Output of a DFT surrogate for possibly hypothetical materials (not calculations):

ML-r²SCAN run on amorphous TaZrB (atomic ratio Ta:Zr:B = 24:17:59) (remark: a learned potential made the glass) finished: density = 9.2 g/cm³
ML-r2SCAN+rVV10 run on amorphous Sr25.7B12.2Ga7.2O54.9 (remark: a learned potential made the glass) finished: density = 4.2 g/cm³
ML-r²SCAN run on amorphous Co80Hf12Si8 (remark: a learned potential made the glass) finished: density = 9.8 g/cm³
ML-r2SCAN+rVV10 run on amorphous B–Si–O–N (24.7 at.% B, 15.8 at.% Si, 41.7 at.% O and 17.9 at.% N) (remark: a learned potential made the glass) finished: density = 2.1 g/cm³
ML-r2SCAN+rVV10 run on amorphous Sn17.9In10Ga4.7Zr3.2O64.2 (remark: a learned potential made the glass) finished: density = 6.4 g/cm³
ML-r2SCAN+rVV10 run on amorphous Al–La–Si–Ca–O–N (20.3 at.% Al, 9.7 at.% La, 8 at.% Si, 6.2 at.% Ca, 32.9 at.% O and 22.9 at.% N) (remark: a learned potential made the glass) finished: density = 4.0 g/cm³
ML-r²SCAN run on amorphous Co45Fe22B27Ta6 (remark: a learned potential made the glass) finished: density = 8.8 g/cm³
ML-r²SCAN run on amorphous Co83B12Si5 (remark: a learned potential made the glass) finished: density = 8.4 g/cm³
ML-r2SCAN+rVV10 run on amorphous GeSiTe (atomic ratio Ge:Si:Te = 12:46:42) (remark: a learned potential made the glass) finished: density = 4.2 g/cm³
ML-r2SCAN+rVV10 run on amorphous AlGeTe (atomic ratio Al:Ge:Te = 21:41:38) (remark: a learned potential made the glass) finished: density = 5.0 g/cm³
ML-r2SCAN+rVV10 run on amorphous Nb44Hf28Gd28 oxide (remark: a learned potential made the glass) finished: density = 6.6 g/cm³
ML-r2SCAN+rVV10 run on amorphous Si34W25Al21P20 oxide (remark: a learned potential made the glass) finished: density = 3.4 g/cm³